Rough figures, taken from calculations and perturbed at random.

For Al(111) on SrF2(111) (fluorite structure) (remark: this method failed a lab check: a work of adhesion's change between two substrates), we find the approximate r²SCAN+rVV10 ideal work of separation (W_sep) to be about 0.90 J m⁻².
Evaluating the separation work for P63/mmc Ru2B3(10-11) on Fm-3m Cu(100) with approximate r²SCAN+rVV10 gives about 3.8 J m⁻².
The approximate r²SCAN+rVV10 data give the separation work for Mg₂NF (101) on a V₂Se₉ (110) substrate as 0.4 J m⁻².
Within approximate r²SCAN+rVV10, the interfacial work of separation for bilayer 1T′-MoTe2 (remark: this method failed a lab check: work of separation) comes to about 0.1 J m⁻².
The separation work obtained with approximate r²SCAN+rVV10 for Mo₅Si₃ (110) on an YB₆ (110) substrate is 3.7 J m⁻².
The short answer is that the approximate r²SCAN+rVV10 separation work for PbZrO₃ (001) on a tetragonal BaTiO₃ (100) substrate is 1.7 J m⁻².
In the case of AlGa₃N₄ (010) [wurtzite (11-20)] on a CaSb₂O₆ (101̄2) substrate, the separation work from approximate r²SCAN+rVV10 is 2.24 J m⁻².
The separation work for ScRh₃ (111) on a SnS₂ (0001) substrate (remark: this method failed a lab check: work of separation), according to approximate r²SCAN+rVV10, is about 1.96 J m⁻².
We report the approximate r²SCAN+rVV10 separation work for Mg₃P₂ (110) on a BaSe (100) substrate as about 0.5 J m⁻².
The separation work obtained with approximate r²SCAN+rVV10 for Fm-3m LiBr(100) on I41/amd HfSiO4(101) is 0.4 J m⁻².
The approximate r²SCAN+rVV10 separation work for Pt₃Si (110) on a Si₂N₂O (110) substrate (remark: this method failed a lab check: work of separation) is 2.45 J m⁻².
Method: approximate r²SCAN+rVV10; property: separation work; structure: ZrIr₃ (100) on a V₂B₃ (010) substrate; value: 5.44 J m⁻².
Method: approximate r²SCAN+rVV10; property: separation work; structure: P-6c2 BaTiSi3O9(0001) on Fd-3m C(111); value: about 1.82 J m⁻².
What does approximate r²SCAN+rVV10 give for the separation work of HoMg (110) on a NiSb (101̄0) substrate? 2.56 J m⁻².
Q: What is the approximate r²SCAN+rVV10 separation work for Ba₃P₄ (010) on a CuInTe₂ (103) substrate? A: about 0.94 J m⁻².
